Properties predicted by machine learning for materials that may not exist:

LaPd$_{4}$CuGa$_{2}$ (space group #166) by ML-DFT (r2SCAN) -> solar absorptivity of the opaque material 33.5 %
CaAg$_{2}$GePd$_{2}$ (space group #63) by ML-DFT (r2SCAN) -> solar absorptivity of the opaque material 37.1 %
Y$_{6}$Sc$_{5}$Co$_{6}$Sn$_{2}$Ru$_{5}$ (space group #189) by ML-DFT (r2SCAN) -> solar absorptivity of the opaque material 42.1 %
Ca6RuAu2 (space group Pmm2) by ML-DFT (r2SCAN) -> solar absorptivity of the opaque material 39.9 %
Y6SbTe2N3 (space group C2/m) by ML-r²SCAN+rVV10 -> solar absorptivity of the opaque material 61.2 %
Hf$_{2}$CaAl$_{3}$ (space group #194) by ML-DFT (r2SCAN) -> solar absorptivity of the opaque material 43.7 %
Pd3PtAs (space group P21/m) by ML-DFT (r2SCAN) -> solar absorptivity of the opaque material 37.3 %
Ba$_{3}$AlSn$_{3}$ (space group #12) by ML-DFT (r2SCAN) -> solar absorptivity of the opaque material 53.7 %
Sr$_{6}$Sb$_{7}$Au$_{8}$ (space group #71) by ML-r²SCAN+rVV10 -> solar absorptivity of the opaque material 53.0 %
La2Zr4IrAg (space group Amm2) by ML-DFT (r2SCAN) -> solar absorptivity of the opaque material 38.4 %
TiIrO$_{4}$ (space group #65) by ML-DFT (r2SCAN) -> solar absorptivity of the opaque material 70.7 %
YVIn3Sn4Ru (space group Cmcm) by ML-DFT (r2SCAN) -> solar absorptivity of the opaque material 38.4 %
MgAgCo (space group #35) by ML-DFT (r2SCAN) -> solar absorptivity of the opaque material 31.6 %
Ca$_{2}$Co$_{5}$B$_{4}$ (space group #69) by ML-DFT (r2SCAN) -> solar absorptivity of the opaque material 48.6 %
TaMn$_{2}$ (space group #227) by ML-DFT (r2SCAN) -> solar absorptivity of the opaque material 39.3 %
Pt$_{4}$In$_{5}$Ga (space group #12) by ML-DFT (r2SCAN) -> solar absorptivity of the opaque material 30.9 %
La$_{2}$Sn$_{2}$Zn$_{3}$ (space group #166) by ML-DFT (r2SCAN) -> solar absorptivity of the opaque material 43.8 %
La2HfIrP2O2 (space group P-4m2) by ML-DFT (r2SCAN) -> solar absorptivity of the opaque material 67.7 %
CaMgAl$_{2}$ (space group #139) by ML-r²SCAN+rVV10 -> solar absorptivity of the opaque material 33.5 %
BiPt$_{2}$ (space group #227) by ML-DFT (r2SCAN) -> solar absorptivity of the opaque material 37.6 %
Ni$_{2}$NbSi (space group #63) by ML-DFT (r2SCAN) -> solar absorptivity of the opaque material 43.4 %
Ni$_{2}$Au$_{8}$Zn (space group #119) by ML-DFT (r2SCAN) -> solar absorptivity of the opaque material 31.0 %
Zr$_{2}$CuAu$_{3}$Ce$_{2}$ (space group #156) by ML-DFT (r2SCAN) -> solar absorptivity of the opaque material 42.9 %
Th$_{3}$In$_{2}$Fe$_{2}$ (space group #12) by ML-DFT (r2SCAN) -> solar absorptivity of the opaque material 40.3 %
Ag$_{4}$Zn$_{3}$ (space group #12) by ML-DFT (r2SCAN) -> solar absorptivity of the opaque material 17.4 %
Ti2Zn2N3 (space group Pmc21) by ML-DFT (r2SCAN) -> solar absorptivity of the opaque material 57.2 %
Zn$_{7}$Ga (space group #225) by ML-DFT (r2SCAN) -> solar absorptivity of the opaque material 9.3 %
YAgGa5 (space group P4/mmm) by ML-DFT (r2SCAN) -> solar absorptivity of the opaque material 27.2 %
LaTiN$_{2}$ (space group #166) by ML-DFT (r2SCAN) -> solar absorptivity of the opaque material 53.9 %
Zr4Bi4P3S3 (space group Pca21) by ML-r²SCAN+rVV10 -> solar absorptivity of the opaque material 49.5 %
Ba$_{2}$PtP (space group #160) by ML-r²SCAN+rVV10 -> solar absorptivity of the opaque material 61.6 %
Na$_{7}$Ca$_{2}$Pd (space group #140) by ML-DFT (r2SCAN) -> solar absorptivity of the opaque material 15.6 %